Output of a DFT surrogate for known or invented materials.

With ML-r2SCAN, we obtain for UAsI (space group #129) a ρλ product along the best axis of 47.6 ×10⁻¹⁶ Ω m².
With ML-r2SCAN, we obtain for Al$_8$CoSc$_2$ (space group #123) a ρλ product along the best axis of 13.9 ×10⁻¹⁶ Ω m².
Calculations on Sn$_5$Y$_3$ (space group #25) with ML-r2SCAN yield a ρλ product along the best axis of 18.3 ×10⁻¹⁶ Ω m².
With ML-r2SCAN, we obtain for Pd$_{12}$CrY$_3$ (space group #123) a ρλ product along the best axis of 16.9 ×10⁻¹⁶ Ω m².
Calculations on CuZn$_2$Sc$_{16}$S$_{18}$ (space group #189) with ML-r2SCAN yield a ρλ product along the best axis of 21.1 ×10⁻¹⁶ Ω m².
Calculations on Pd$_3$Ag$_2$Ga$_{10}$Mg$_7$La$_4$ (space group #6) with ML-r2SCAN yield a ρλ product along the best axis of 15.0 ×10⁻¹⁶ Ω m².
Calculations on Mg2GeGa2 (space group P4/mbm) with ML-r2SCAN yield a ρλ product along the best axis of 9.2 ×10⁻¹⁶ Ω m².
Calculations on Al$_4$PdPt$_3$ (space group #61) with ML-r2SCAN yield a ρλ product along the best axis of 13.1 ×10⁻¹⁶ Ω m².
Calculations on Ni$_6$Y$_5$Ge$_3$As$_5$S$_4$ (space group #156) with ML-r²SCAN+rVV10 yield a ρλ product along the best axis of 21.0 ×10⁻¹⁶ Ω m².
With ML-r2SCAN, we obtain for HfGeSi (space group Cmcm) a ρλ product along the best axis of 18.2 ×10⁻¹⁶ Ω m².
With ML-r2SCAN, we obtain for Ga$_3$YSr (space group #63) a ρλ product along the best axis of 17.3 ×10⁻¹⁶ Ω m².
Calculations on Al$_6$Np$_5$Ca (space group #71) with ML-r2SCAN yield a ρλ product along the best axis of 26.1 ×10⁻¹⁶ Ω m².